Machine-learning estimates for known or invented materials (not first-principles results):

YV6Sn2Ge4 (space group P6/mmm) by ML-r2SCAN meta-GGA → formation enthalpy -0.39 eV per atom
Sr9Ca6Zn2Fe3 (space group Pnma) by ML-r2SCAN meta-GGA → formation enthalpy 0.08 eV per atom
WIr2O7 (space group Cmc21) by ML-r2SCAN+rVV10 → formation enthalpy -1.43 eV per atom
Sr2Fe6AlSi (space group R-3) by ML-r2SCAN meta-GGA → formation enthalpy 0.03 eV per atom
Cu14Tc3Pt3O18 (space group I4/mmm) by ML-r2SCAN meta-GGA → formation enthalpy -0.79 eV per atom
Li4CoTeO6 (space group Fmm2) by ML-r2SCAN+U → formation enthalpy -1.84 eV per atom
Al2NbVTe6 (space group P1) by ML-r2SCAN+rVV10 → formation enthalpy -0.49 eV per atom
LiY3Pt4 (space group I4/mmm) by ML-r2SCAN+rVV10 → formation enthalpy -1.14 eV per atom
Ge3TeS2 (space group P-3m1) by ML-rev-vdW-DF2 → formation enthalpy -0.17 eV per atom
Ba2CuTeO6 (space group C2/m) by ML-r2SCAN meta-GGA → formation enthalpy -2.01 eV per atom
Sr2LaO3 (space group Immm) by ML-r2SCAN meta-GGA → formation enthalpy -2.95 eV per atom
VRh4Zn2Sn (space group P4/mmm) by ML-r2SCAN meta-GGA → formation enthalpy -0.50 eV per atom
Ni4GeB (space group C2/c) by ML-r2SCAN meta-GGA → formation enthalpy -0.22 eV per atom
RaLa9As8SeS (space group R3m) by ML-r2SCAN+rVV10 → formation enthalpy -1.95 eV per atom
Bi7AlTi6O24 (space group P1) by ML-r2SCAN meta-GGA → formation enthalpy -2.41 eV per atom
Mg2Sn4PtRh (space group P4_2/mnm) by ML-r2SCAN meta-GGA → formation enthalpy -0.39 eV per atom